Neural-network predictions for real and hypothetical materials (not calculations):

At the ML-r2SCAN+rVV10 level, a-HfLuOxNy (Hf:Lu = 64:36, O:N = 66:34) (remark: a learned potential made the glass) shows a Young's modulus of 145 GPa.